Approximate values: calculated results with some random noise added.

Estimated p-SBH for the crystalline Ta3WN4/amorphous ZrO2 interface, interfacial oxygen 7 nm⁻² (remark: a learned potential made the glass; doubtful) (approximate r2SCAN with HSE06 band edges): about 3.00 eV.
If approximate r²SCAN is used for a Li–S defect pair (Li_{i}–S_{O}) in m-hafnium dioxide (remark: a level of S_O–Li_i may be missing), the resulting E_bind (positive if bound) for S_{O}^× + Li_{i}^• ⇌ (S_{O}-Li_{i})^• is about 0.4 eV.
When the Al–vacancy pair moving on the Ru sublattice in hcp ruthenium metal is treated with approximate r²SCAN, the diffusion activation energy is about 5.19 eV.
Approximate HSE metastable transition level ε(0/+) measured down from the CBM for a vacancy–Te defect pair (V_{P}–Te_{P}) in zinc-blende gallium(III) phosphide (F-43m, cubic) (remark: Te_P–v_P can rearrange into a lower defect): 1.86 eV.
When model 2 of the (10-14) boundary between Ru grains with the most tightly packed atom removed is treated with approximate r2SCAN (VASP, on a learned potential's structure, cutoff ev: 450, mesh ang: 32, semicore: True), the average segregation energy per defect is -2.08 eV.
Property: transition level ε(0/+) measured from the VBM; system: a P–N defect pair (P_{Si}–N_{O}) in zircon-type ZrSiO4; approximate HSE value: about 1.62 eV.
Note that the approximate r2SCAN+rVV10 with HSE06 band edges valence band lineup (BaZnO2 measured from BaCu2O2) for the trigonal BaZnO2(0001)/tetragonal BaCu2O2(100) heterojunction is -0.78 eV.
Approximate r²SCAN | substitutional Tl on Ge or Si sites at the Si0.75Ge0.25/Si(001) interface (1.69×10¹⁴/cm²) (remark: the alloy is an ordered stand-in) | site energy when replacing silicon in the interior of Si0.75Ge0.25, with the main interface site taken as zero | about -0.05 eV
Next is a Sr–Si defect pair (Sr_{Hf}–Si_{Hf}) in polar orthorhombic hafnium dioxide (Pca2_1, orthorhombic) (remark: the host may rearrange around Si_Hf–Sr_Hf(0)), where approximate r²SCAN puts the transition level ε(2-/0) measured from the VBM at 0.76 eV.
